Estimates, from a fitted model

# ML-estimated band gap energy [eV]; ML-estimated bulk modulus K [GPa]; ML-estimated formation enthalpy [eV/atom]; ML-estimated Debye temperature [K]; ML-estimated Hill shear modulus [GPa]
Al2YClO4: 6.70 122 -3.4 570 66
La2Mn2S2O3: 1.74 86 -2.6 311 46
I-4 Nb0.0576Zn1.1Cu1.95Sn0.9024Se4: 1.06 60 -0.50 247 25
ScTl0.94Rb0.06Te2: 0.64 33.6 -1.0 172 21
Br2Mn(SO4)2: 2.06 18.6 -1.2 231 11
K3CeCl5.94Br0.06: 3.55 18.7 -2.4 200 9
Cu0.735Ga0.0568In0.6532Ge0.285S2: 1.75 55 -0.59 272 25
NiGa3AsS8: 1.83 37.0 -0.66 268 21
Cmcm RbAgZrCl3: 1.51 29.0 -1.6 193 14
HgSc2Se4: 1.01 69 -1.4 197 21
Ho0.95Y0.05VO4: 3.76 137 -3.2 425 53
Sr0.8Ca0.2F2: 10.61 73 -4.2 395 36
ZnNiSO: 1.72 80 -1.0 328 37
In1.98Ag0.02Se2.99: 1.63 31.5 -0.61 179 14
CuTiSe2: 0.56 59 -0.9 239 29
NaBi0.92Y0.08S2: 1.06 40.5 -0.8 241 23
ZnYRbSe3: 2.52 28.6 -1.6 199 17
LaMoO2As: 0.37 110 -2.3 328 58
OsFe2O4: 0.62 185 -1.4 399 56
Ag2KPSe4: 2.15 34.2 -0.45 169 12
LiAu(BrO3)4: 2.82 22.5 -0.19 220 13
In0.8Ga0.2N: 1.26 139 -0.20 420 65
P42/mbc FeSb0.8As1.2O4: 2.06 48.9 -1.4 291 22
europium tribromide: 2.45 23.8 -2.0 149 11